- triclinic Ti16H16Se3N12O3 (P-1): ML-r²SCAN+rVV10 hole effective mass 1.48 mₑ
- monoclinic arsenious sulfide (As2S3) (P2_1/c), Sn_As defect: ML-HSE06 hybrid DFT (remark: further charges may be stable) trap level Et − Ev (0/-1) 1.04 eV